Machine-learning estimates, not calculations

crystal, symmetry, system, functional, remark, result
fluorite CaF₂, -, zirconium–sodium defect pair (Zr_{Ca}–Naᵢ), estimated HSE06, shallow levels aren't counted, (0/2-) level relative to the valence band maximum 8.84 eV
InP, -, gallium–chlorine defect pair (Ga_{P}–Clᵢ), estimated HSE06, shallow levels aren't counted, (+/0) level relative to the valence band maximum 0.59 eV
rhombohedral LaAlO3, R-3c, "Zn on Al's site next to interstitial vanadium (V, which isn't a vacancy)", estimated HSE06, shallow levels aren't counted, (3+/2+) level relative to the valence band maximum 1.28 eV
cubic BAs, No. 216, indium–sodium defect pair (In_{B}–Na_{B}), ML-estimated HSE06, shallow levels aren't counted, (-/2-) level relative to the valence band maximum 1.19 eV
diamond cubic Si, Fd-3m, "interstitial Li next to interstitial vanadium (V, which isn't a vacancy)", ML-predicted HSE06, shallow levels aren't counted, (2+/+) level relative to the valence band maximum 0.53 eV
alpha-Al₂O₃, -, hafnium–iodine defect pair (Hf_{Al}–I_{O}), ML-predicted HSE06, shallow levels aren't counted, (0/-) level relative to the valence band maximum 7.28 eV
AlN, -, iron–nitrogen defect pair (Fe_{Al}–Nᵢ), estimated HSE06, shallow levels aren't counted, (2+/+) level relative to the valence band maximum 0.51 eV
monoclinic ZrO₂, No. 14, arsenic–barium defect pair (As_{O}–Ba_{Zr}), ML-HSE06, shallow levels aren't counted, (+/-) level relative to the valence band maximum 2.69 eV
hexagonal La2O3, P-3m1, S on O's site next to Si on La's site, surrogate HSE06, shallow levels aren't counted, (7+/5+) level relative to the valence band maximum 1.02 eV
sinoite (Si₂N₂O), -, cadmium–indium defect pair (Cd_{Si}–In_{Si}), surrogate HSE06, shallow levels aren't counted, (2-/3-) level relative to the valence band maximum 3.23 eV
MgO, Fm-3m, interstitial F next to interstitial Na, ML-estimated HSE06, shallow levels aren't counted, (+/0) level relative to the valence band maximum 0.76 eV
ceria (CeO2), Fm-3m, Cu on Ce's site next to Re on Ce's site, ML-HSE06, shallow levels aren't counted, (2-/3-) level relative to the valence band maximum 3.38 eV
HfZrO₄, No. 7, "arsenic–copper defect pair (As_{O}–Cu_{Zr}), ordered alloy", ML-predicted HSE06, shallow levels aren't counted, (2-/3-) level relative to the valence band maximum 3.35 eV
BN, F-43m, I on N's site next to Mg on B's site, surrogate HSE06, shallow levels aren't counted, (+/-) level relative to the valence band maximum 5.4 eV
HfO₂, No. 29, beryllium–titanium defect pair (Be_{Hf}–Ti_{Hf}), estimated HSE06, shallow levels aren't counted, (2-/3-) level relative to the valence band maximum 4.16 eV
β-Ga₂O₃, No. 12, molybdenum–titanium defect pair (Mo_{Ga}–Ti_{Ga}), surrogate HSE06, shallow levels aren't counted, (2+/+) level relative to the valence band maximum 2.76 eV
InGaZnO₄, No. 10, "niobium–vacancy defect pair (Nb_{Zn}–Va_{In}), ordered alloy", ML-HSE06, shallow levels aren't counted, (3+/2+) level relative to the valence band maximum 0.16 eV
Ge, -, indium–carbon defect pair (In_{Ge}–Cᵢ), estimated HSE06, shallow levels aren't counted, (0/-) level relative to the valence band maximum 0.46 eV
4H-SiC, -, iodine–vacancy defect pair (I_{C}–Va_{Si}), estimated HSE06, shallow levels aren't counted, (2+/+) level relative to the valence band maximum 0.99 eV
cubic Y₂O₃, -, iron–lithium defect pair (Fe_{Y}–Li_{Y}), ML-HSE06, shallow levels aren't counted, (2+/+) level relative to the valence band maximum 0.48 eV
GaN, -, silicon–beryllium defect pair (Si_{Ga}–Beᵢ), surrogate HSE06, shallow levels aren't counted, (3+/+) level relative to the valence band maximum 2.81 eV
AlAs, -, manganese–iron defect pair (Mn_{Al}–Feᵢ), ML-predicted HSE06, shallow levels aren't counted, (+/0) level relative to the valence band maximum 0.6 eV
rutile SnO₂, No. 136, zinc–fluorine defect pair (Zn_{Sn}–Fᵢ), ML-estimated HSE06, shallow levels aren't counted, (-/2-) level relative to the valence band maximum 1.62 eV
zinc-blende SiGe, -, "iodine–hydrogen defect pair (I_{Si}–Hᵢ), ordered alloy", surrogate HSE06, shallow levels aren't counted, (2+/0) level relative to the valence band maximum 0.56 eV